- tetragonal Sr<sub>4</sub>Bi<sub>8</sub>Pt<sub>6</sub>Au<sub>3</sub> (space group P-4m2): ML-r2SCAN+rVV10 B<sub>0</sub> 85 GPa
- rhombohedral ZnGaSbSe (space group R3m): ML-HSE06 high-frequency dielectric constant 9.0
- tetragonal HgCd<sub>3</sub>Te<sub>4</sub> (space group P-4m2), La on the Hg site (La<sub>Hg</sub>): ML-HSE06 (remark: further charges may be stable) trap level E<sub>t</sub> − E<sub>v</sub> (+1/0) 1.10 eV
- hexagonal hafnium metal (space group P6<sub>3</sub>/mmc), dilute-limit Sc incorporation: ML-r2SCAN solution energy relative to the elemental solute 0.02 eV
- Sb16Te21S3 (space group P-1): ML-r2SCAN+rVV10 electron band mass 0.30 m0
- Y2AuSi3 (space group Fmmm): ML-r2SCAN estimated E<sub>gap</sub> 0.00 eV
- largely disordered Ti<sub>3</sub>Ag/a-Al<sub>2</sub>O<sub>3</sub>: ML-r2SCAN (remark: a learned potential made the glass) work of adhesion W<sub>ad</sub> for rigid separation 3.59 J/m²
- CH3O7PrS (space group P43), (110) surface, from the bulk band edges: ML-r2SCAN (remark: 4f levels left out) ionization energy 7.55 eV
- monoclinic Mn<sub>3</sub>In<sub>2</sub>Sb<sub>3</sub>O<sub>14</sub> (space group C2/m): ML-r2SCAN+U B<sub>0</sub> 175 GPa
- Ni (111)/Al-terminated AlB<sub>2</sub> (0001): ML-r2SCAN+rVV10 (remark: this method failed a lab check) work of interfacial separation per unit area 4.10 J/m²
- PuTaO4 (space group Cmm2): ML-r2SCAN+U and HSE06 high-frequency dielectric constant 4.82
- amorphous H89Li11 oxynitride with 27% N: ML-r2SCAN+rVV10 (remark: a learned potential made the glass) E<sub>form</sub> -1.40 eV per atom